Estimates, from a fitted model

Table. ML-estimated bandgap [electron volts].
BaCsF₃, 9.84
KVAs₂S₇ (No. 5), 1.59
InSb₀.₉₅As₀.₀₅, 0.16
Pb0.85Hg0.15Te, 0.26
PbTe₀.₅₅Se₀.₃₅O₀.₀₇₅S₀.₀₂₅, 0.35
CaNiSO, 1.25
SnBrF, 3.51
YSeCrO₂, 1.55
Y₂CS₂N₂, 3.45
AlRhO3, 2.44
Fe0.153Al0.017ZrSe2 (P-3m1), 0.54
RbTi₀.₉Zr₀.₁PO₅, 3.35
K₀.₀₂Rb₀.₉₈GdS₂, 3.82
CdFe₃Sn₄B₃O₁₅, 2.11
RbCeZnSe3, 2.33
Ni(HS)2, 1.75